GaZnZrLa in F-43m was studied in ML-r2SCAN meta-GGA, where its longitudinal elastic wave velocity (v_l) equals 4.3 km s⁻¹.